Surrogate-model predictions

Task: estimate the surrogate r²SCAN+rVV10 result for hexagonal TiB₂(0001) with a hexagonal Sc₅Ge₃(101̄0) overlayer.
Answer: work of separation 4.6 J/m²

Q: What does surrogate r²SCAN+rVV10 give for orthorhombic In₄Se₃(010) with a cubic Nb(100) overlayer (remark: this method failed a lab check: work of separation)?
A: The work of separation is 2.04 J/m².

Task: estimate the surrogate r²SCAN+rVV10 result for cubic ScNi₂(111) with a cubic LaRh₂(111) overlayer.
Answer: work of separation 3.47 J/m²

Task: estimate the surrogate r²SCAN+rVV10 result for tetragonal LaCuOS(001) with an orthorhombic Ru₅Si₃(010) overlayer (remark: this method failed a lab check: work of separation).
Answer: work of separation 2.68 J/m²

Task: estimate the surrogate r²SCAN+rVV10 result for rhombohedral Mo₃Te₄(101̄1) with a cubic Ag(111) overlayer.
Answer: work of separation 1.18 J/m²

Q: What does surrogate r²SCAN+rVV10 give for cubic PrCd(100) with a cubic LuIr₂(111) overlayer?
A: The work of separation is 3.8 J/m².

Q: What does surrogate r²SCAN+rVV10 give for Pm-3m TmAu(100) on I4/mcm W2B(001)?
A: The work of separation is 3.83 J/m².

Task: estimate the surrogate r²SCAN+rVV10 result for Pnma TiB(001) on P63/mmc Hf(0001).
Answer: work of separation 4.78 J/m²

Q: What does surrogate r²SCAN+rVV10 give for cubic ScSe(100) with a tetragonal MnPd(001) overlayer?
A: The work of separation is 2.41 J/m².

Task: estimate the surrogate r²SCAN+rVV10 result for cubic Na₂Se(110) with a tetragonal PrSF(001) overlayer.
Answer: work of separation 0.5 J/m²

Task: estimate the surrogate r²SCAN+rVV10 result for monoclinic MoO₂(100) with a cubic NbIr₃(111) overlayer.
Answer: work of separation 2.79 J/m²

Q: What does surrogate r²SCAN+rVV10 give for monoclinic Pt₃Si(111̄) with a tetragonal Gd₂BiO₂(001) overlayer?
A: The work of separation is 3.12 J/m².

Q: What does surrogate r²SCAN+rVV10 give for rhombohedral RbSmO₂(101̄4) with an orthorhombic YF₃(010) overlayer?
A: The work of separation is 0.68 J/m².

Task: estimate the surrogate r²SCAN+rVV10 result for the Rh(001)/MgF₂(101) interface (remark: this method failed a lab check: a work of adhesion's change between two substrates).
Answer: work of separation 0.75 J/m²

Task: estimate the surrogate r²SCAN+rVV10 result for Cmcm Pd3Te2(110) on R-3m SrUO4(01-12) (remark: this method failed a lab check: work of separation).
Answer: work of separation 0.63 J/m²

Q: What does surrogate r²SCAN+rVV10 give for orthorhombic YSi(001) with a rhombohedral PtTe(0001) overlayer?
A: The work of separation is 1.13 J/m².